Estimated by a model fitted to DFT

Task: estimate the surrogate r²SCAN+rVV10 result for In(101)/Al-ended Ti2AlC(0001) (remark: this method has passed no lab check, and failed one on pairs that react).
Answer: work of separation 1.41 J/m²

Task: estimate the surrogate r²SCAN+rVV10 result for Zn(0001)/Sb2O3(100) (remark: this method failed a lab check: a work of adhesion's change between two substrates).
Answer: work of separation 0.19 J/m²

Q: What does surrogate r²SCAN+rVV10 give for cubic CoSi2(110) on a tetragonal CdZnTe2(100) [zincblende (110)] substrate (remark: this method failed a lab check: work of separation)?
A: The work of separation is 1.03 J/m².

Task: estimate the surrogate r²SCAN+rVV10 result for cubic LaS(100) on an orthorhombic Si2N2O(010) substrate (remark: this method failed a lab check: work of separation).
Answer: work of separation 1.9 J/m²

Task: estimate the surrogate r²SCAN+rVV10 result for hexagonal Nb2AlC(10-10) on an orthorhombic CaSO4(100) substrate (remark: this method failed a lab check: work of separation).
Answer: work of separation 0.49 J/m²

Q: What does surrogate r²SCAN+rVV10 give for hexagonal TaSi2(10-10) on a rutile RuO2(110) substrate?
A: The work of separation is 3.62 J/m².

Q: What does surrogate r²SCAN+rVV10 give for Ta(110) on CdF2(110) (fluorite structure) (remark: this method failed a lab check: a work of adhesion's change between two substrates)?
A: The work of separation is 2.68 J/m².

Q: What does surrogate r²SCAN+rVV10 give for R-3m Bi4Te3(10-14) on P63mc MgTe(10-10)?
A: The work of separation is 0.52 J/m².

Task: estimate the surrogate r²SCAN+rVV10 result for cubic Bi4Si3O12(110) on a rhombohedral BaSnF6(01-12) substrate.
Answer: work of separation 0.56 J/m²

Task: estimate the surrogate r²SCAN+rVV10 result for rhombohedral Pt2Te3(0001) on an orthorhombic IrGe(101) substrate.
Answer: work of separation 1.11 J/m²

Q: What does surrogate r²SCAN+rVV10 give for cubic Sc3InN(100) on a cubic InP(110) substrate (remark: this method failed a lab check: work of separation)?
A: The work of separation is 1.86 J/m².

Task: estimate the surrogate r²SCAN+rVV10 result for AlB2-type YSi2(10-10) on a bcc Li(100) substrate.
Answer: work of separation 1.65 J/m²

Q: What does surrogate r²SCAN+rVV10 give for cubic Co2MnGa(110) on a spinel Mg2GeO4(110) substrate (remark: this method failed a lab check: work of separation)?
A: The work of separation is 2.12 J/m².

Q: What does surrogate r²SCAN+rVV10 give for orthorhombic Ba2ZnSb2(010) on an orthorhombic Ag2BaSnS4(001) substrate?
A: The work of separation is 0.71 J/m².

Task: estimate the surrogate r²SCAN+rVV10 result for L12 CuAu3(100) on an orthorhombic Ba2PdF6(100) substrate (remark: this method failed a lab check: work of separation).
Answer: work of separation 0.77 J/m²

Task: estimate the surrogate r²SCAN+rVV10 result for cubic TiW(110) [bcc (110)] on a CsCl-type TlCl(110) substrate (remark: this method failed a lab check: work of separation).
Answer: work of separation 1.33 J/m²

Task: estimate the surrogate r²SCAN+rVV10 result for CsCl-type HoHg(110) on a TiO2(110) [P42/mnm] substrate (remark: this method failed a lab check: work of separation).
Answer: work of separation 2.26 J/m²

Q: What does surrogate r²SCAN+rVV10 give for bct Pa(110) on a hexagonal Hf5Ge3(0001) substrate?
A: The work of separation is 3.31 J/m².

Task: estimate the surrogate r²SCAN+rVV10 result for RuAl(110)/TaB(101) (remark: this method has passed no lab check, and failed one on pairs that react).
Answer: work of separation 4.1 J/m²

Q: What does surrogate r²SCAN+rVV10 give for cubic ScB12(111) on a cubic MgAu(111) substrate?
A: The work of separation is 2.76 J/m².

Q: What does surrogate r²SCAN+rVV10 give for cubic BeSe(110) on a brownmillerite Ba2In2O5(100) substrate?
A: The work of separation is 1.45 J/m².

Task: estimate the surrogate r²SCAN+rVV10 result for 1T-PtTe2(0001) on a cubic VN(100) substrate.
Answer: work of separation 0.79 J/m²

Task: estimate the surrogate r²SCAN+rVV10 result for cubic Cs2GeF6(111) on an antifluorite Li2O(111) substrate.
Answer: work of separation 0.42 J/m²

Task: estimate the surrogate r²SCAN+rVV10 result for orthorhombic CaCl2(100) on a hexagonal BN(0001) substrate.
Answer: work of separation 0.18 J/m²

Task: estimate the surrogate r²SCAN+rVV10 result for cubic Ca(110) on a tetragonal TiAl(110) substrate.
Answer: work of separation 1.45 J/m²

Task: estimate the surrogate r²SCAN+rVV10 result for tetragonal HfH2(112) on a cubic SrO(100) substrate (remark: this method failed a lab check: work of separation).
Answer: work of separation 1.04 J/m²

Task: estimate the surrogate r²SCAN+rVV10 result for Pm-3m FeNi3(111) on R-3m Bi4Se3(0001).
Answer: work of separation 1.65 J/m²

Q: What does surrogate r²SCAN+rVV10 give for hexagonal Pt2Ge(10-10) on a hexagonal BaAgSb(0001) substrate (remark: this method failed a lab check: work of separation)?
A: The work of separation is 1.06 J/m².

Q: What does surrogate r²SCAN+rVV10 give for hexagonal YB2(10-11) on a bcc V(100) substrate?
A: The work of separation is 3.8 J/m².

Task: estimate the surrogate r²SCAN+rVV10 result for C2/m TiO(20-1) on Fm-3m LiH(100) (remark: this method failed a lab check: work of separation).
Answer: work of separation 1.53 J/m²

Task: estimate the surrogate r²SCAN+rVV10 result for cubic ErSb(100) on a cubic ZnSe2(100) substrate (remark: this method failed a lab check: work of separation).
Answer: work of separation 0.98 J/m²

Task: estimate the surrogate r²SCAN+rVV10 result for P63/m Nb3Te4(10-10) on P63/mmc Ti2GaC(0001).
Answer: work of separation 2.48 J/m²